In2AsP(001) with a Pt2Ga3 overlayer / ML-r²SCAN with HSE06 band edges (remark: this method failed a lab check) / n-type Schottky barrier height: 0.0 eV
InGaP2(001) with a Rh2Sn overlayer / ML-r²SCAN with HSE06 band edges (remark: this method failed a lab check) / n-type Schottky barrier height: 0.9 eV
GaSb(110) with a Ni3Ge overlayer / ML-r²SCAN with HSE06 band edges (remark: this method failed a lab check) / n-type Schottky barrier height: 0.3 eV
Y2In on β-Ga2O3(001) / ML-r²SCAN with HSE06 band edges (remark: this method failed a lab check) / n-type Schottky barrier height: -0.1 eV
ScIr on F-terminated diamond(111) / ML-r²SCAN with HSE06 band edges (remark: this method failed a lab check) / n-type Schottky barrier height: 0.9 eV
PdGa5 on AlGaN2(000-1) / ML-r²SCAN with HSE06 band edges (remark: this method failed a lab check) / n-type Schottky barrier height: 2.1 eV
H-terminated diamond(111) with an Er5Si3 overlayer / ML-r²SCAN with HSE06 band edges (remark: this method failed a lab check; 4f levels left out) / n-type Schottky barrier height: 4.0 eV
GaN(000-1) with a Ti5Si3 overlayer / ML-r²SCAN with HSE06 band edges (remark: this method failed a lab check) / n-type Schottky barrier height: 0.8 eV
InGaP2(001) with a Mg2La overlayer / ML-r²SCAN with HSE06 band edges (remark: this method failed a lab check) / n-type Schottky barrier height: 0.5 eV
O-terminated diamond(110) with a Sr overlayer / ML-r²SCAN with HSE06 band edges (remark: this method failed a lab check) / n-type Schottky barrier height: 3.4 eV
4H-SiC(000-1) with a Zr3Ga2 overlayer / ML-r²SCAN with HSE06 band edges (remark: this method failed a lab check) / n-type Schottky barrier height: 1.4 eV
Fe3Si on Si(111) / ML-r²SCAN with HSE06 band edges (remark: this method failed a lab check) / n-type Schottky barrier height: 0.4 eV
3C-SiC(110) with a PdCu overlayer / ML-r²SCAN with HSE06 band edges (remark: this method failed a lab check) / n-type Schottky barrier height: 0.6 eV
ZnO(0001) with a Ni2In overlayer / ML-r²SCAN with HSE06 band edges (remark: this method failed a lab check) / n-type Schottky barrier height: -0.1 eV
ErPt2 on AlN(10-10) / ML-r²SCAN with HSE06 band edges (remark: this method failed a lab check; 4f levels left out) / n-type Schottky barrier height: 3.1 eV
GaN(0001) with an Yb overlayer / ML-r²SCAN with HSE06 band edges (remark: this method failed a lab check) / n-type Schottky barrier height: 0.8 eV
YSe on InP(001) / ML-r²SCAN with HSE06 band edges (remark: this method failed a lab check) / n-type Schottky barrier height: 0.3 eV
AlN(0001) with an ErH2 overlayer / ML-r²SCAN with HSE06 band edges (remark: this method failed a lab check; 4f levels left out) / n-type Schottky barrier height: 1.3 eV
H-terminated diamond(111) with a TiRu overlayer / ML-r²SCAN with HSE06 band edges (remark: this method failed a lab check) / n-type Schottky barrier height: 4.4 eV
AlGaN2(000-1) with a Pt3Te4 overlayer / ML-r²SCAN with HSE06 band edges (remark: this method failed a lab check) / n-type Schottky barrier height: 3.2 eV
AlN(000-1) with an AuIn2 overlayer / ML-r²SCAN with HSE06 band edges (remark: this method failed a lab check) / n-type Schottky barrier height: 3.4 eV
3C-SiC(001) with a NiGe overlayer / ML-r²SCAN with HSE06 band edges (remark: this method failed a lab check) / n-type Schottky barrier height: 0.6 eV
GaN(000-1) with a Nb3Te4 overlayer / ML-r²SCAN with HSE06 band edges (remark: this method failed a lab check) / n-type Schottky barrier height: 1.2 eV
GaSb(001) with a RuGa overlayer / ML-r²SCAN with HSE06 band edges (remark: this method failed a lab check) / n-type Schottky barrier height: 0.5 eV
ScZn on Ge(110) / ML-r²SCAN with HSE06 band edges (remark: this method failed a lab check) / n-type Schottky barrier height: 0.4 eV
Si(111) with an YZn3 overlayer / ML-r²SCAN with HSE06 band edges (remark: this method failed a lab check) / n-type Schottky barrier height: 0.3 eV
Ge(110) with a Rh2Ge overlayer / ML-r²SCAN with HSE06 band edges (remark: this method failed a lab check) / n-type Schottky barrier height: 0.6 eV
ZnO(10-10) with a ScPd3 overlayer / ML-r²SCAN with HSE06 band edges (remark: this method failed a lab check) / n-type Schottky barrier height: -0.3 eV
ZnTe(110) with an Au3Cu overlayer / ML-r²SCAN with HSE06 band edges (remark: this method failed a lab check) / n-type Schottky barrier height: 1.2 eV
AlGaSb2(001) with a LaIr5 overlayer / ML-r²SCAN with HSE06 band edges (remark: this method failed a lab check) / n-type Schottky barrier height: 0.4 eV
PtGe2 on ZnO(10-10) / ML-r²SCAN with HSE06 band edges (remark: this method failed a lab check) / n-type Schottky barrier height: 0.1 eV
Si(111) with a Ta2B overlayer / ML-r²SCAN with HSE06 band edges (remark: this method failed a lab check) / n-type Schottky barrier height: 0.5 eV